* trigonal SrHfMoSe3O3 (space group P3): ML-HSE estimated band-gap energy 1.19 eV
* cubic CsTe2Sb (space group Fm-3m): ML-HSE estimated band-gap energy 0.73 eV
* orthorhombic Fe3Hg2Cl6F4 (space group Ibam): ML-HSE estimated band-gap energy 2.21 eV
* orthorhombic GaPoBr (space group Pnma): ML-HSE06+D3 estimated band-gap energy 2.06 eV
* orthorhombic RbTa3O8 (space group Cmmm): ML-HSE estimated band-gap energy 4.23 eV
* orthorhombic Sr3SnAs4 (space group Pnma): an ML model of an optimally tuned hybrid with spin-orbit coupling estimated band-gap energy 1.15 eV
* monoclinic BaGd2Ge3O10 (space group P2_1/m): ML-HSE estimated band-gap energy 5.42 eV
* BaMn2PN (space group Cmcm): ML-HSE estimated band-gap energy 0.90 eV
* orthorhombic Te2PH31C42 (space group Cmm2): ML-HSE estimated band-gap energy 3.19 eV
* orthorhombic RuTeS (space group Pca2_1): ML-HSE estimated band-gap energy 1.19 eV
* orthorhombic NbInBr4Cl4 (space group Cmcm): ML-evGW0 estimated band-gap energy 3.67 eV
* rhombohedral CoTi3Te6 (space group R-3): ML-HSE estimated band-gap energy 0.00 eV